Machine-learning estimates, not calculations

ML-hybrid DFT (HSE06) run on wurtzite GaN (P63mc), Sc_Ga-Re_Ga (remark: shallow levels aren't counted) finished: acceptor ionization energy (0/-) = 3.03 eV
ML-predicted hybrid DFT (HSE06) run on monoclinic HfO2 (P21/c), La on Hf's site next to Li on Hf's site (remark: shallow levels aren't counted) finished: E(+/0) - E_VBM = 0.51 eV
estimated hybrid DFT (HSE06) run on cubic Y2O3, Fe_Y-Cu_Y finished: complex binding energy ((Cu_Y–Fe_Y)^•• from Cu_Y^• + Fe_Y^•, energy released on pairing) = 0.56 eV
ML-predicted DFT (r2SCAN) run on diamond-cubic Ge, interstitial bromine diffusion, q=-1 finished: migration barrier = 1.17 eV
ML-hybrid DFT (HSE06) run on 4H-SiC, F_C-Co_C finished: complex binding energy ((Co_C–F_C)^••• from Co_C^• + F_C^••, energy released on pairing) = 0.69 eV
surrogate hybrid DFT (HSE06) run on beta-Ga2O3 (C2/m), Y_Ga-Be_Ga finished: complex binding energy (Fermi energy at the conduction band edge, energy released on pairing) = 0.26 eV
ML-estimated hybrid DFT (HSE06) run on monoclinic ZrO2, O_i-Na_Zr finished: complex binding energy ((Na_Zr–O_i)^× from Na_Zr′ + O_i^•, energy released on pairing) = 1.6 eV
ML-hybrid DFT (HSE06) run on h-BN, La_B-Ge_B (remark: shallow levels aren't counted) finished: E_CBM - E(2+/+) = 4.9 eV
surrogate hybrid DFT (HSE06) run on anatase (TiO2), Mg_Ti-Ge_Ti (remark: shallow levels aren't counted) finished: E(+/0) - E_VBM = 0.81 eV
ML-predicted hybrid DFT (HSE06) run on w-AlN, Zn_Al-As_N finished: complex binding energy (Fermi energy at the conduction band edge, energy released on pairing) = 0.24 eV
ML-hybrid DFT (HSE06) run on MgO (Fm-3m), Lu on Mg's site next to P on Mg's site (remark: shallow levels aren't counted) finished: E_CBM - E(0/-) = 0.64 eV
surrogate hybrid DFT (HSE06) run on B3 AlAs, Ti_Al-F_As finished: complex binding energy ((F_As–Ti_Al)^× from F_As^× + Ti_Al^×, energy released on pairing) = 0.86 eV
ML-hybrid DFT (HSE06) run on bixbyite In2O3 (Ia-3), Be on In's site next to N on O's site finished: complex binding energy (neutral pair from neutral constituents, energy released on pairing) = 1.45 eV
estimated DFT (r2SCAN) run on zinc blende ZnSe, interstitial bromine diffusion, q=+1 finished: migration barrier = 0.68 eV
surrogate hybrid DFT (HSE06) run on c-Si, Cl_i-Ga_Si finished: complex binding energy (neutral pair from neutral constituents, energy released on pairing) = 1.84 eV
ML-estimated hybrid DFT (HSE06) run on rhombohedral LaAlO3 (R-3c), Ta_Al-Na_Al finished: complex binding energy (Fermi energy at the conduction band edge, energy released on pairing) = 0.16 eV
ML-predicted hybrid DFT (HSE06) run on 2H-MoS2 (P63/mmc), K_i-Ti_Mo finished: complex binding energy (Fermi energy at mid-gap, energy released on pairing) = 0.9 eV
ML-estimated hybrid DFT (HSE06) run on β-Si3N4, Ti_Si-In_Si finished: complex binding energy ((In_Si–Ti_Si)^× from In_Si^× + Ti_Si^×, energy released on pairing) = 0.11 eV
ML-estimated hybrid DFT (HSE06) run on alpha-quartz SiO2 (P3221), Zn_Si-B_Si (remark: shallow levels aren't counted) finished: E_CBM - E(2-/3-) = 3.11 eV
ML-hybrid DFT (HSE06) run on C (Fd-3m), Na_C-B_C finished: complex binding energy ((B_C–Na_C)′′ from B_C′ + Na_C′, energy released on pairing) = 0.09 eV
estimated hybrid DFT (HSE06) run on alpha-Al2O3 (R-3c), interstitial F next to interstitial vanadium (V, which isn't a vacancy) finished: complex binding energy ((F_i–vanadium_i)^× from F_i′ + vanadium_i^•, energy released on pairing) = 0.9 eV
surrogate hybrid DFT (HSE06) run on YOF (R-3m), W migration by the interstitial mechanism, rhombohedral, charge +1 finished: migration barrier = 1.87 eV
estimated hybrid DFT (HSE06) run on CaF2 (Fm-3m), C on F's site next to Na on Ca's site (remark: shallow levels aren't counted) finished: E(+/0) - E_VBM = 4.82 eV
surrogate hybrid DFT (HSE06) run on hexagonal La2O3, interstitial palladium diffusion, q=0 finished: migration barrier = 0.77 eV
estimated hybrid DFT (HSE06) run on α-quartz GeO2 (P3121), F_i-Cd_Ge (remark: shallow levels aren't counted) finished: E_CBM - E(2-/3-) = 1.71 eV
ML-predicted hybrid DFT (HSE06) run on cubic BAs, Cu_i-Si_As finished: complex binding energy ((Si_As–Cu_i)^× from Si_As′ + Cu_i^•, energy released on pairing) = 0.84 eV
estimated DFT (r2SCAN) run on rhombohedral LiTaO3, interstitial ruthenium diffusion, q=+4 finished: migration barrier = 2.94 eV
surrogate hybrid DFT (HSE06) run on cubic Sc2O3 (Ia-3), F on O's site next to Hf on Sc's site finished: complex binding energy ((F_O–Hf_Sc)′ from F_O^× + Hf_Sc′, energy released on pairing) = 0.44 eV
ML-estimated hybrid DFT (HSE06) run on InGaZnO4 (P2/m), K on Ga's site next to interstitial O, an ordered alloy finished: complex binding energy ((K_Ga–O_i)′′ from K_Ga′′ + O_i^×, energy released on pairing) = 0.38 eV
surrogate hybrid DFT (HSE06) run on zinc-blende SiGe (F-43m), Cr on Si's site next to Mg on Si's site, an ordered alloy finished: complex binding energy ((Cr_Si–Mg_Si)′ from Cr_Si^× + Mg_Si′, energy released on pairing) = 0.43 eV
estimated hybrid DFT (HSE06) run on ceria (CeO2), Ti_Ce-Hf_Ce (remark: shallow levels aren't counted) finished: acceptor ionization energy (0/-) = 3.2 eV
ML-estimated hybrid DFT (HSE06) run on zinc-blende GaSb (F-43m), Cd on Ga's site next to Sn on Ga's site finished: complex binding energy ((Cd_Ga–Sn_Ga)^× from Cd_Ga′ + Sn_Ga^•, energy released on pairing) = 0.2 eV